A fitted model's guesses

| Crystal | Method | n-type SBH [eV] |
|---|---|---|
| Pb(111)/La2SiO5(−101) (X1 oxyorthosilicate type) interface | ML-r2SCAN+rVV10 with HSE06 band edges | 2.78 |
| Cr(110)/LaGaO3(010) (orthorhombic perovskite type) interface | ML-r2SCAN+rVV10 with HSE06 band edges | 2.02 |
| Tl(0001) on Sc2Si2O7(111) (thortveitite structure) | ML-r2SCAN+rVV10 with HSE06 band edges | 1.82 |
| Ag(111)/ZnGa2O4(001) (spinel type) interface | ML-r2SCAN+rVV10 with HSE06 band edges | 1.19 |
| Cu(111)/SiO2(001) (α-cristobalite structure) interface | ML-r2SCAN+rVV10 with HSE06 band edges | 3.45 |
| Cu3Au(111)/Na2O(110) (antifluorite type) interface | ML-r2SCAN+rVV10 with HSE06 band edges | 1.08 |
| Tl(0001)/Zr-terminated SrZrO3(101) (orthorhombic perovskite type) interface | ML-r2SCAN+rVV10 with HSE06 band edges | 1.77 |
| RuAl(110) on SrF2(111) (fluorite structure) | ML-r2SCAN+rVV10 with HSE06 band edges | 3.27 |
| Bi(0001)/NaTaO3(001) (orthorhombic perovskite type) interface | ML-r2SCAN+rVV10 with HSE06 band edges | 0.42 |
| TiN(001) on MgTiO3(10−14) (ilmenite structure) | ML-r2SCAN+rVV10 with HSE06 band edges | 0.65 |
| Sr(001)/LaAlO3(11−20) (rhombohedral perovskite type) interface | ML-r2SCAN+rVV10 with HSE06 band edges | 0.64 |
| TiAl(101)/SrO(001) (rock salt type) interface | ML-r2SCAN+rVV10 with HSE06 band edges | 1.02 |
| Ta(110) on Si2N2O(010) (sinoite structure) | ML-r2SCAN+rVV10 with HSE06 band edges | 3.69 |
| Ag(001)/LiNbO3(11−20) (lithium niobate type) interface | ML-r2SCAN+rVV10 with HSE06 band edges | 0.69 |
| Cu(001)/LaPO4(010) (monazite type) interface | ML-r2SCAN+rVV10 with HSE06 band edges | 3.40 |
| CuZn(110)/TiO2(110) (rutile structure) interface | ML-r2SCAN+rVV10 with HSE06 band edges | 0.45 |
| W(110) on LiF(110) (rock salt structure) | ML-r2SCAN+rVV10 with HSE06 band edges | 5.45 |
| Ir(001) on B2O3(01−11) (trigonal boria structure) | ML-r2SCAN+rVV10 with HSE06 band edges | 4.08 |
| Pt3Sn(111) on Hf-ended SrHfO3(101) (orthorhombic perovskite structure) | ML-r2SCAN+rVV10 with HSE06 band edges | 3.24 |
| Bi(0001)/YF3(001) (β-YF3 type) interface | ML-r2SCAN+rVV10 with HSE06 band edges | 4.44 |
| Ir(001)/SiC(110) (zinc blende structure) interface | ML-r2SCAN+rVV10 with HSE06 band edges | 0.91 |
| Tl(0001)/BN(110) (zinc blende structure) interface | ML-r2SCAN+rVV10 with HSE06 band edges | 1.74 |
| Pt(001)/GeO2(0001) (quartz structure) interface | ML-r2SCAN+rVV10 with HSE06 band edges | 1.02 |
| Zr(0001)/TiO2(100) (rutile structure) interface | ML-r2SCAN+rVV10 with HSE06 band edges | 0.31 |